Crystal, Space group, Theory, Shear modulus G [GPa]
NdCu2O4, I41/a, ML-r2SCAN meta-GGA, 61
SrZnSn2As4, I-4, ML-r2SCAN+rVV10, 15